Neural-network predictions for possibly hypothetical materials.

BF$_3$Na$_2$O$_4$Se(10$\bar{1}$) surface [#5]; ML-r2SCAN; ionization potential: 7.94 eV
ordered BeTe$_{0.5}$Se$_{0.5}$(100) surface [#115]; ML-r2SCAN; ionization potential: 5.79 eV
Pb2FeSbO6 [Imm2], (100) surface; ML-r2SCAN; ionization potential: 5.62 eV
CdCuInMgSe$_4$(010) surface [#7]; ML-r2SCAN+rVV10; ionization potential: 5.38 eV
Ba$_3$OP$_3$Ta(001) surface [#62]; ML-r2SCAN+rVV10; ionization potential: 3.32 eV
Ga$_3$S$_4$Y(001) surface [#64]; ML-r2SCAN+rVV10; ionization potential: 5.93 eV
LaMoN$_3$(11$\bar{2}$0) surface [#161]; ML-r2SCAN+rVV10; ionization potential: 5.43 eV
RbS$_3$ScZn(112) surface [#63]; ML-r2SCAN+rVV10; ionization potential: 5.27 eV
GeO$_5$Ti$_2$(102) surface [#62]; ML-r2SCAN+U; ionization potential: 5.95 eV
AuCl$_6$Ge$_2$Na(10$\bar{1}$4) surface [#148]; ML-r2SCAN; ionization potential: 6.89 eV
IrSbTe(211) surface [#198]; ML-r2SCAN; ionization potential: 4.88 eV
HfN$_2$Zn(010) surface [#8]; ML-r2SCAN+rVV10; ionization potential: 4.45 eV
LaNp$_2$PuS$_9$Y(121) surface [#62]; ML-r2SCAN; ionization potential: 5.39 eV
InO$_{11}$P$_2$VZn$_2$(011) surface [#1]; ML-r2SCAN; ionization potential: 7.74 eV
BiCr$_2$LuO$_6$(010) surface [#31]; ML-r2SCAN; ionization potential: 4.94 eV
CdF$_4$Sr(11$\bar{1}$) surface [#15]; ML-r2SCAN; ionization potential: 7.69 eV
CaCdO$_2$(10$\bar{1}$) surface [#12]; ML-r2SCAN+U; ionization potential: 4.82 eV
BaCaGe [Pnma], (101) surface; ML-r2SCAN+rVV10; ionization potential: 2.38 eV
AlMoO$_{12}$V$_3$(11$\bar{2}$0) surface [#148]; ML-r2SCAN; ionization potential: 8.71 eV
α-copper pyroarsenate(100) surface; ML-r2SCAN+U; ionization potential: 7.72 eV
barium superoxide(001) surface [#5]; ML-r2SCAN; ionization potential: 4.73 eV
Bi$_3$Cs$_4$Se$_{12}$Tb(001) surface [#8]; ML-r2SCAN+rVV10 (remark: 4f levels left out); ionization potential: 4.12 eV
Ga$_3$Sn$_2$Te$_8$Y$_2$(21$\bar{3}$1) surface [#174]; ML-r2SCAN; ionization potential: 4.89 eV
LiMgMoN$_4$Sc(012) surface [#7]; ML-r2SCAN; ionization potential: 4.45 eV